| crystal | symmetry | theory | predicted electronic band gap [eV] |
|---|---|---|---|
| LiZrNiAl | F-43m, no. 216 | ML-hybrid DFT (HSE06) | 1.01 |
| Cd14GeSe16 | Cm, no. 8 | ML-hybrid DFT (HSE06) | 1.21 |
| K2CeO3 | C2/m | ML-hybrid DFT (HSE06) | 4.32 |
| CuZn(CO3)2 | R-3 | ML-GW (G0W0 from r2SCAN) | 2.98 |